Predictions of a model fitted to DFT for known or invented materials (not simulated directly)

With ML-hybrid DFT (HSE06), we obtain for amorphous Sb9Ge7S84 (remark: a learned potential made the glass) a predicted gap without tail states of 2.69 eV.
Calculations on amorphous Al54Y27Si19 oxynitride with 25% N with ML-hybrid DFT (HSE06) (remark: a learned potential made the glass) yield a predicted gap with tail states of 4.27 eV.